Estimates from a network trained on simulations

We ran ML-r2SCAN on orthorhombic Ti$_{4}$NbCo$_{3}$ (space group Cmmm) and found that its bulk modulus B$_{0}$ is 151 GPa.
We ran ML-r2SCAN+U on monoclinic YCuMnO$_{4}$ (space group P2/m) and found that its bulk modulus B$_{0}$ is 148 GPa.
When SrBi2F8 (space group I4/mmm) is calculated with ML-r2SCAN, the bulk modulus B$_{0}$ is 82 GPa.
We ran ML-r2SCAN on triclinic CsCoSi$_{3}$Pt$_{5}$ (space group P$\bar{1}$) and found that its bulk modulus B$_{0}$ is 66 GPa.
We ran ML-r2SCAN on trigonal LiRu$_{4}$RhFe$_{2}$ (space group P$\bar{3}$m1) and found that its bulk modulus B$_{0}$ is 199 GPa.
We ran ML-r2SCAN on orthorhombic FeCo$_{2}$B$_{4}$ (space group Immm) and found that its bulk modulus B$_{0}$ is 287 GPa.
We ran ML-r2SCAN on orthorhombic La$_{3}$Au$_{4}$Sc$_{2}$ (space group Amm2) and found that its bulk modulus B$_{0}$ is 73 GPa.
We ran ML-r2SCAN on tetragonal ScAl$_{6}$CoSnOsRu (space group P4mm) and found that its bulk modulus B$_{0}$ is 134 GPa.